Properties predicted by machine learning for possibly hypothetical materials

When an amorphous SiO2/HfO2 stack with an oxide layer whose cations are 75% cesium and 25% magnesium is calculated with ML-r2SCAN meta-GGA (remark: a learned potential made the glass; this method failed a lab check; the HfO2 is largely crystalline), the threshold shift is -1.87 V.

When an amorphous SiO2/HfO2 stack with an oxide layer whose cations are 75% uranium and 25% mercury is calculated with ML-r2SCAN meta-GGA (remark: a learned potential made the glass; this method failed a lab check; the HfO2 is largely crystalline), the threshold shift is -0.39 V.

When amorphous SiO2/HfO2 with an oxide layer of 50% Pb and 50% Ti is calculated with ML-r2SCAN meta-GGA (remark: a learned potential made the glass; this method failed a lab check; the HfO2 is largely crystalline), the threshold shift is -0.49 V.

When the a-SiO2/a-HfO2 interface with NbO_x interlayer (Nb dose 10.9×10¹⁴ cm⁻²) is calculated with ML-r2SCAN meta-GGA (remark: a learned potential made the glass; this method failed a lab check; the HfO2 is largely crystalline), the threshold shift is -0.24 V.

We ran ML-r2SCAN meta-GGA on amorphous SiO2/HfO2 with an oxide layer of 75% Sr and 25% Al (remark: a learned potential made the glass; this method failed a lab check; the HfO2 is largely crystalline) and found that its threshold shift is -0.89 V.

When an amorphous SiO2/HfO2 stack with an oxide layer whose cations are 75% promethium and 25% strontium is calculated with ML-r2SCAN meta-GGA (remark: a learned potential made the glass; this method failed a lab check; the HfO2 is largely crystalline), the threshold shift is -0.75 V.

We ran ML-r2SCAN meta-GGA on the amorphous SiO2/HfO2 interface with 3.6×10¹⁴ cations per cm² (50% P, 50% Sr) added as an oxide layer (remark: a learned potential made the glass; this method failed a lab check; the HfO2 is largely crystalline) and found that its threshold shift is -0.69 V.

We ran ML-r2SCAN meta-GGA on an amorphous SiO2/HfO2 stack with an oxide layer whose cations are 75% neodymium and 25% aluminum (remark: a learned potential made the glass; this method failed a lab check; the HfO2 is largely crystalline) and found that its threshold shift is -0.46 V.